Estimates, from a fitted model

Columns: ML-estimated optical dielectric constant; ML-estimated volume per atom [Å³ per atom]; ML-estimated hardness [gigapascals]; ML-estimated Debye temperature [K]
hexagonal Al₀.₉₈In₀.₀₂N (P6₃mc): 4.22, 10.54, 17, 920
Al₀.₉₂In₀.₀₈N: 4.31, 10.82, 16, 840
Sr₂EuNbO₆: 4.23, 14.32, 7.5, 410
ZnCl: 3.75, 24.3, 0.69, 180
ZnGe₄N₆: 4.86, 12.18, 16, 570
LaBr₀.₆Cl₂.₄: 3.51, 27.6, 1.0, 220
tetragonal HgH₀.₀₄F₀.₉₆ (I4/mmm): 4.23, 18.20, 0.79, 140
Ba₂Ti₂Fe₁₂O₂₂: 5.2, 12.12, 6.9, 470
WS₁.₉₈O₀.₀₂: 11.1, 17.77, 6.9, 250
Mg₃P₃N₇: 3.90, 10.59, 15, 770
tetragonal Na₂ZnSnS₀.₃Se₃.₇ (I4̄): 5.1, 26.5, 1.3, 180
Ba₄Ti₃O₁₀: 4.71, 14.14, 6.6, 390
BaCr₂S₄: 7.1, 20.7, 3.6, 300
SnNb2Se6: 14.7, 23.6, 2.0, 200
SnPdPb2S4: 11.0, 23.6, 1.4, 190
SrSc2H4O6: 3.26, 10.45, 4.5, 460